Sr$_{3}$SnOSe$_{4}$ (P2$_{1}$/c)
functional: ML-r²SCAN
bulk modulus: 37.1 GPa

Pb$_{2}$CaMoO$_{6}$ (P2$_{1}$)
functional: ML-r²SCAN+U
bulk modulus: 54 GPa

AgIn4S7 (P-3m1)
functional: ML-r²SCAN+rVV10
bulk modulus: 48.7 GPa

La$_{3}$SeS$_{2}$ (Immm)
functional: ML-r²SCAN+rVV10
bulk modulus: 83 GPa